ML-DFT-r2SCAN predicts that MgZrZnSn (space group Pmmm) has a plasma frequency ω_p of 4.9 eV.
an ML model of a learned potential predicts that a-As-Se-Ga-Ge (33 at.% Se, 21 at.% Ga and 7 at.% Ge, balance As) has a density ρ of 4.7 g/cm3.
ML-r2SCAN+U predicts that a Hg3ZnNi4(SO4)8(001) slab (space group C2/m) has a surface formation energy of 0.5 J/m^2.
ML-DFT-r2SCAN gives SrAl2Te3O (space group R3m) a heat of formation of -1.5 eV atom⁻¹.
ML-DFT-r2SCAN predicts that a C6H4BaN2O5(101) slab (space group P-1) has an ionisation energy of 6.3 eV.
ML-DFT-r2SCAN predicts that one platinum and one boron atom with their lattice sites swapped in SrPt4B4 (space group I4/m) (charge: 0) has a defect formation energy E_form of a closely spaced antisite pair of 2.7 eV.
ML-r2SCAN+rVV10 with HSE06 band edges predicts that Pbcn AlTaO4 (010) covered by Pnma GdScO3 (001) (remark: 4f levels left out) has a valence band offset (GdScO3 relative to AlTaO4) of 0.4 eV.
ML-DFT-r2SCAN predicts that an isolated Ge impurity in In (space group Fd-3m) has a solution energy relative to the elemental solute of 0.6 eV.
ML-r2SCAN+D3 predicts that a-Se-As-Sb (41 at.% As and 10 at.% Sb, balance Se) (remark: a learned potential made the glass) has an E_form of 0.0 eV atom⁻¹.
ML-DFT-r2SCAN gives the (10-10) surface of WCo3 (space group R-3m) an E_vac − E_F of 4.7 eV.
an ML model of a learned potential gives a-Sb-Se-Si-Ga (24 at.% Se, 20 at.% Si and 7 at.% Ga, balance Sb) a density ρ of 5.0 g/cm3.
ML-DFT-r2SCAN predicts that MnAl5ZnCo5 (space group P63/mmc) (remark: without LO-TO splitting) has a highest Γ-point phonon frequency of 395 1/cm.
ML-DFT-r2SCAN gives Y11TaF36 (space group P1) a predicted E_gap of 1.9 eV.
ML-r2SCAN+rVV10 gives Ac2CdBr8 (space group C2/m) a m_h of 2.3 mₑ.
ML-DFT-r2SCAN predicts that a-SiO2/a-HfO2 (oxide layer: 75% B + 25% Mo) (remark: a learned potential made the glass; this method failed a lab check; the HfO2 is largely crystalline) has a threshold voltage shift of -0.20 V.
ML-r2SCAN with HSE06 band edges gives Ta5Si3 on GaAs(110) (remark: this method failed a lab check) an n-type Schottky barrier height of 0.5 eV.
ML-r2SCAN+rVV10 with HSE06 band edges predicts that R-3m Ba3V2O8 (0001) covered by Fm-3m SrTe (100) has a valence band offset (SrTe relative to Ba3V2O8) of 3.2 eV.
ML-DFT-r2SCAN gives La2BC2 (space group C2/m) a heat of formation of -0.4 eV atom⁻¹.
ML-r2SCAN+rVV10 gives monolayer InSe on Pd(110) an unrelaxed interfacial cleavage energy of 1.4 J/m^2.
ML-DFT-r2SCAN predicts that a BaIn/a-SiO2 stack (remark: a learned potential made the glass; this method failed a lab check) has an effective work function of 2.8 eV.
ML-DFT-HSE06 predicts that H_i in Y6MoO12 (space group R-3) (remark: further charges may be stable) has a (+/0) level relative to the valence band maximum of 2.8 eV.
ML-DFT-r2SCAN predicts that the (01-11) surface of Mn2O (space group P-3m1) has an E_vac − E_F of 3.6 eV.
ML-HSE06+SOC predicts that In0.625Ga0.375P/Si0.25Ge0.6875Sn0.0625 on GaAs(001) (remark: this method failed a lab check) has a valence band offset (In0.625Ga0.375P relative to Si0.25Ge0.6875Sn0.0625) of -0.8 eV.
ML-r2SCAN+rVV10 predicts that amorphous Si90H10 oxynitride with 16% N (remark: a learned potential made the glass) has a density ρ of 2.4 g/cm3.